ML-DFT (r2SCAN) predicts that Ca2BeAs2 in Cmc21 has a r2SCAN Eg w/o SOC of 1.08 eV.

ML-DFT (r2SCAN) gives LaCs3F7 in Cm, no. 8 a r2SCAN Eg w/o SOC of 1.06 eV.

ML-DFT (r2SCAN) gives PbTl2K2Br6 in C2/m, no. 12 a r2SCAN Eg w/o SOC of 3.27 eV.

ML-DFT (r2SCAN) predicts that NaPbAuS2 in P2/c has a r2SCAN Eg w/o SOC of 1.38 eV.

ML-DFT (r2SCAN) gives AlSr2PO6 in Fm-3m, no. 225 a r2SCAN Eg w/o SOC of 4.07 eV.

ML-DFT (r2SCAN) predicts that C9H13N5O3 in P-1, no. 2 has a r2SCAN Eg w/o SOC of 3.30 eV.

ML-DFT (r2SCAN) gives KAlN12 in C2/c, no. 15 a r2SCAN Eg w/o SOC of 4.14 eV.

ML-DFT (r2SCAN) predicts that C6H14ClNW in Cmc21 has a r2SCAN Eg w/o SOC of 2.46 eV.

ML-DFT (r2SCAN) predicts that ZnMg2SrF8 in P2/m, no. 10 has a r2SCAN Eg w/o SOC of 6.21 eV.

ML-DFT (r2SCAN) predicts that Hf3Cu2K2Se8 in C2/m, no. 12 has a r2SCAN Eg w/o SOC of 0.73 eV.

ML-DFT (r2SCAN) gives RbSbSe2 in R-3m, no. 166 a r2SCAN Eg w/o SOC of 1.09 eV.

ML-DFT (r2SCAN) gives Cd2Ba5P4O2 in C2/m, no. 12 a r2SCAN Eg w/o SOC of 0.50 eV.

ML-DFT (r2SCAN) gives BaRbBr3 in C2/m, no. 12 a r2SCAN Eg w/o SOC of 4.93 eV.

ML-DFT (r2SCAN) gives ordered Cs0.5K0.3Rb0.2LiSe in Pc, no. 7 a r2SCAN Eg w/o SOC of 2.82 eV.

ML-DFT (r2SCAN) gives Bi6MgO20V4 in P-1, no. 2 a r2SCAN Eg w/o SOC of 2.99 eV.

ML-DFT (r2SCAN) gives K3InSi5O14H2 in Cc, no. 9 a r2SCAN Eg w/o SOC of 4.99 eV.